Approximate values from a learned model for known or invented materials (not simulated directly).

1. orthorhombic Lu2CsF7 in Cmmm, No. 65, (001) facet, from the bulk band edges: ML-HSE06 ionisation energy 8.74 eV
2. Fe2Co3O8 in C2/m, (110) surface, from the bulk band edges: ML-HSE06 ionisation energy 7.18 eV
3. tetragonal Mn2MgO4 in I4_1/a, No. 88, (001) facet, from the bulk band edges: ML-r²SCAN+U ionisation energy 5.42 eV
4. hexagonal SnAgNd3S7 in P6_3, No. 173, (10-11) facet, from the bulk band edges: ML-HSE06 (remark: 4f levels left out) ionisation energy 6.07 eV
5. tetragonal Cs3IO5 in P4/nmm, No. 129, (001) facet, from the bulk band edges: ML-r²SCAN+rVV10 ionisation energy 3.50 eV
6. monoclinic LaScO4 in Cm, No. 8, (010) facet, from the bulk band edges: ML-HSE06 ionisation energy 5.46 eV
7. rhombohedral FeCdTaCaO6 in R3, No. 146, (10-11) facet, from the bulk band edges: ML-HSE06 ionisation energy 6.52 eV
8. rhombohedral InTlBrCl in R3m, No. 160, (11-20) facet, from the bulk band edges: ML-r²SCAN+rVV10 ionisation energy 4.88 eV
9. tetragonal Ga2TeSe2 in I4_1md, No. 109, (110) facet, from the bulk band edges: ML-HSE06 ionisation energy 5.88 eV
10. hexagonal GaKSi15C12 in P6_3/mmc, No. 194, (0001) facet, from the bulk band edges: ML-r2SCAN ionisation energy 1.96 eV
11. triclinic BiCuO5P in P-1, No. 2, (100) facet, from the bulk band edges: ML-r2SCAN ionisation energy 5.66 eV
12. Na5MoO5 in C2/m, (201) surface, from the bulk band edges: ML-r²SCAN+U ionisation energy 2.50 eV
13. monoclinic CuMg4O5 in C2/m, No. 12, (31-2) facet, from the bulk band edges: ML-HSE06 ionisation energy 5.37 eV
14. orthorhombic NiY2RaO5 in Immm, No. 71, (011) facet, from the bulk band edges: ML-r²SCAN+U ionisation energy 2.98 eV
15. LaCuS2 in P21/c, (11-1) surface, from the bulk band edges: ML-HSE06 ionisation energy 5.26 eV
16. hexagonal Ga4RaO7 in P6_3/m, No. 176, (11-20) facet, from the bulk band edges: ML-r2SCAN ionisation energy 6.78 eV
17. tetragonal ordered ZnTe0.5Se0.5 in I-42d, No. 122, (110) facet, from the bulk band edges: ML-HSE06 ionisation energy 5.89 eV
18. orthorhombic CuBiLa2S5 in Pnma, No. 62, (100) facet, from the bulk band edges: ML-HSE06 ionisation energy 5.61 eV
19. monoclinic Sn6In2Li3Cs2As12 in Cc, No. 9, (010) facet, from the bulk band edges: ML-r²SCAN+rVV10 ionisation energy 4.50 eV
20. orthorhombic ZnBa2S3 in Pnma, No. 62, (013) facet, from the bulk band edges: ML-r²SCAN+rVV10 ionisation energy 4.53 eV
21. monoclinic H11WC8S4N7 in Cm, No. 8, (110) facet, from the bulk band edges: ML-HSE06 ionisation energy 6.09 eV
22. Nb2Pd3O8 in Pbam, (100) surface, from the bulk band edges: ML-HSE06 ionisation energy 6.46 eV
23. triclinic Mo2NiFe4Zn2O15 in P-1, No. 2, (001) facet, from the bulk band edges: ML-HSE06 ionisation energy 7.79 eV
24. Y2MgSe4 in R3, (10-11) surface, from the bulk band edges: ML-HSE06 ionisation energy 6.31 eV